Values estimated by a neural network for real and hypothetical materials

With ML-r2SCAN meta-GGA, we obtain for YMg$_{6}$Cu$_{2}$ (P4/mmm) a DOS at E$_{F}$ of 0.460 per eV per atom.
With ML-r²SCAN+rVV10, against HSE06's band edges, we obtain for Ge$_{\mathrm{Se}}$ in WSe$_{2}$ (tungsten(IV) selenide) (P6$_{3}$/mmc) a deepest defect level measured from the nearest band edge of 0.50 eV.